Machine-learning estimates, not calculations

When substitutional Cr on the Si site directly beside Sc at a site normally held by C in zinc-blende SiC is calculated with ML-predicted HSE06, the binding energy of the complex formed via Cr_Si(+1) + Sc_C(+2) → Cr_Si–Sc_C(+3) is 0.77 eV.

We ran ML-estimated HSE06 on a nearest-neighbor pair of interstitial F and a C_O substitution in polar orthorhombic HfO2 (remark: shallow levels aren't counted) and found that its ε(0/-1) measured down from the conduction band edge is 2.74 eV.

We ran ML-estimated HSE06 on a nearest-neighbor pair of nitrogen in place of one silicon atom and silver on the silicon site in diamond cubic Si [Fd-3m] (remark: shallow levels aren't counted) and found that its 0/-1 level below the conduction band minimum is 0.46 eV.

When the Li_Al-N_O complex in alpha-Al2O3 is calculated with ML-estimated HSE06, the binding energy (positive if they attract) (between neutral defects) is 2.42 eV.

We ran ML-estimated HSE06 on Ca in place of one Zr atom next to Mo on the Zr site in monoclinic ZrO2 and found that its fixed-charge binding energy for Ca_Zr(-2) + Mo_Zr(+2) → Ca_Zr–Mo_Zr(0) is 1.06 eV.

We ran surrogate HSE06 on Ag at a Si site paired with an O_i interstitial in α-quartz SiO2 (remark: shallow levels aren't counted) and found that its ε(-3/-5) referenced to the valence band edge is 5.79 eV.

When Co_int(0) in wurtzite GaN is calculated with surrogate r2SCAN, the diffusion barrier is 0.73 eV.